Estimated by a model fitted to DFT

Formula, System, Method, Result
tetragonal SrTiO3, nearest-neighbour pair of Ta occupying one Ti site and the Mg-on-Ti substitution, estimated HSE06, binding energy for E_F pinned at the conduction band's bottom 0.01 eV
monoclinic HfO2, Sr at a site normally held by Hf next to the Ag_Hf substitutional defect, estimated HSE06, binding energy of the pair in charge state -4 -0.27 eV